Approximate values from a learned model (not simulated directly):

compound & functional & remark & E$_{c}$ − E$_{F}$ at the interface [eV] \\
\hline
ML Bi$_{2}$Te$_{3}$ on a Pd(110) electrode & ML-r2SCAN+rVV10 with HSE06 band edges & this method failed a lab check & -0.34 \\
ML WSSe (S side down) on a ZrC(100) electrode & ML-r2SCAN+rVV10 with HSE06 band edges & this method failed a lab check & 0.20 \\
ML TiS$_{3}$ on a PdTe$_{2}$ electrode & ML-r2SCAN+rVV10 with HSE06 band edges & this method failed a lab check & 0.34 \\
monolayer SnS2 on TaN(110) & ML-r2SCAN+rVV10 with HSE06 band edges & this method failed a lab check & 0.64 \\
monolayer GeSe on Mo(111) & ML-r2SCAN+rVV10 with HSE06 band edges & this method failed a lab check & 1.04 \\
ML BiOI on a TaS$_{2}$ electrode & ML-r2SCAN+rVV10 with HSE06 band edges & this method failed a lab check & 1.22 \\
monolayer WSSe (Se side down) on Al(100) & ML-r2SCAN+rVV10 with HSE06 band edges & this method failed a lab check & 1.07 \\
ML MoTe$_{2}$ on a VN(100) electrode & ML-r2SCAN+rVV10 with HSE06 band edges & this method failed a lab check & 0.30 \\
ML WSe$_{2}$ on a Fe(110) electrode & ML-r2SCAN+rVV10 with HSE06 band edges & this method failed a lab check & 0.79 \\
ML BiOBr on an IrO$_{2}$(110) electrode & ML-r2SCAN+rVV10 with HSE06 band edges & this method failed a lab check & 0.07 \\
ML MoSSe (Se side down) on a MoSi$_{2}$(110) electrode & ML-r2SCAN+rVV10 with HSE06 band edges & this method failed a lab check & 0.65 \\
ML SnSe on a Rh(111) electrode & ML-r2SCAN+rVV10 with HSE06 band edges & this method failed a lab check & 0.58 \\